a rock-salt HoS (100) contact to cubic BaS (100) was studied in ML-r2SCAN+rVV10 with HSE06 band edges (remark: this method failed a lab check; 4f levels left out), where its Schottky barrier Φn equals 0.0 eV.

The (111) surface of TiZn in P4/nmm was studied in ML-r²SCAN, where its surface energy equals 1.9 J m⁻².

the NaCeAgS3(001) surface in P21/m, no. 11 was studied in ML-r²SCAN, where its surface energy equals 0.3 J m⁻².

Within ML-r²SCAN, the (001) surface of Mg29Al5P5 in P4mm is found to have a surface energy of 0.7 J m⁻².

the MoCu2S4 bilayer was studied in ML-r2SCAN+rVV10 (remark: this method failed a lab check), where its separation work equals 0.28 J m⁻².

the orthorhombic Ca2SnO4 (101)/rock-salt CdO (100) heterointerface was studied in ML-r2SCAN+rVV10 with HSE06 band edges, where its valence band lineup (Ca2SnO4 measured from CdO) equals -0.7 eV.

Within an ML model of the study of a defect (r2SCAN+rVV10, against HSE06's band edges), interstitial Zn in AgBeGaTe3 in Cc (remark: further charges may be stable) is found to have an E_form (mid-gap Fermi level, growth conditions favoring the defect) of 2.6 eV.

Within ML-r2SCAN+rVV10, the CrOI bilayer (remark: this method failed a lab check) is found to have a separation work of 0.27 J m⁻².